Crystal & Symmetry & Case & Theory & Remark & Result \\
\hline
SnGeHfO$_{6}$(10$\bar{1}$1) & P312, trigonal & - & ML-DFT (r2SCAN) & - & surface energy γ 1.38 J m-2 \\
Fd-3m LuIr2(111) on P-3m1 BaMg2P2(0001) & - & - & ML-r²SCAN+rVV10 with HSE06 band edges & this method failed a lab check & electron Schottky barrier 0.31 eV \\
U$_{3}$Ga$_{4}$Fe$_{15}$Ni$_{20}$ & I$\bar{4}$3d, cubic & point defect v$_{U}^{×}$, uranium chemical potential at its upper limit & ML-DFT (r2SCAN) & - & ΔE$_{f}$ 2.36 eV \\
GeTeS & I4/mmm & - & ML-DFT (r2SCAN) & - & E$_{f}$ -0.07 eV atom⁻¹ \\
NaCuMgSnSe$_{4}$ & Pc, monoclinic & - & ML-hybrid DFT (HSE06) & - & estimated E$_{gap}$ 1.71 eV \\
PaZnB$_{2}$Br$_{4}$F$_{9}$ & I4/m, tetragonal & - & ML-r²SCAN+rVV10 & - & hole eff. mass 4.5 mₑ \\
RbLi4NbO5 & P-1, #2 & - & ML-hybrid DFT (HSE06) & - & estimated E$_{gap}$ 5.69 eV \\
Th$_{2}$Ta$_{2}$As$_{3}$PO$_{11}$ & C2, monoclinic & - & ML-DFT (r2SCAN) & - & electron effective mass m* 1.27 mₑ \\
N4Li15Ge & P4/mmm & - & ML-DFT (r2SCAN) & - & E$_{f}$ -0.42 eV atom⁻¹ \\
amorphous Ge19Ag9As16Se56 & - & - & ML-r²SCAN+rVV10 & a learned potential made the glass & mass per unit volume 4.84 g/cm³ \\
HfMnGaNb(0 1 0) & Pmmm, orthorhombic & - & ML-DFT (r2SCAN) & - & E$_{vac}$ − E$_{F}$ 4.28 eV \\
Ba$_{3}$Sr$_{3}$Nb$_{12}$P$_{3}$N$_{29}$ & P$\bar{3}$1m, trigonal & - & ML-DFT (r2SCAN) & - & κ$_{L}$ (avg., isotopically pure, 300 K, r2SCAN-BTE) 3.4 W m⁻¹ K⁻¹ \\
a-SiO$_{2}$/a-HfO$_{2}$ interface with Gd–Sn oxide interlayer (cation ratio 50:50) & - & - & ML-DFT (r2SCAN) & a learned potential made the glass; this method failed a lab check; the HfO2 is largely crystalline & threshold voltage shift -0.231 V \\
Li$_{2}$Mg$_{2}$Al$_{2}$GeSe$_{8}$(0 0 1) & Pm, monoclinic & from the bulk band edges & ML-hybrid DFT (HSE06) & - & ionisation energy 6.23 eV \\
Zr(SeO$_{3}$)$_{2}$(11$\bar{2}$6) & R$\bar{3}$, rhombohedral & - & ML-r²SCAN+rVV10 & - & ionisation energy 6.65 eV \\
a-Se$_{0.47}$Sb$_{0.22}$W$_{0.21}$Ge$_{0.1}$ & - & - & ML-DFT (r2SCAN) & a learned potential made the glass & DC dielectric constant 18.9 \\
Ca$_{9}$Cd$_{2}$Bi$_{3}$Sb$_{4}$ & Cc, monoclinic & - & ML-r²SCAN+rVV10 & - & bulk elastic modulus 40.6 GPa \\
Li$_{2}$CdS$_{2}$ & P2$_{1}$/c, monoclinic & - & ML-r²SCAN+rVV10 & - & shear modulus of elasticity 19.8 GPa \\
RbNiCr$_{2}$O$_{8}$(0001) & P$\bar{3}$, trigonal & from the bulk band edges & ML-r²SCAN+U & - & ionisation energy 5.70 eV \\
I4/mmm Ba2SnO4(001) on R-3c TeO3(10-11) & - & - & ML-r²SCAN+rVV10 with HSE06 band edges & - & valence band offset (Ba$_{2}$SnO$_{4}$ relative to TeO$_{3}$) 1.81 eV \\
CrGe on CdS(0001) & - & - & ML-r²SCAN with HSE06 band edges & this method failed a lab check & electron Schottky barrier 0.16 eV \\
interface between amorphous Sr$_{0.6}$Ti$_{0.4}$O$_{1.4}$ and GaN & - & - & ML-r²SCAN with hybrid band edges & a learned potential made the glass; this method failed a lab check & electron barrier height 1.79 eV \\
Pt3Al & F-43m & (310) surface & ML-DFT (r2SCAN) & - & surface energy γ 1.81 J m-2 \\
Nb$_{4}$C$_{3}$P & R$\bar{3}$m, rhombohedral & - & ML-DFT (r2SCAN) & - & estimated E$_{gap}$ 0.00 eV \\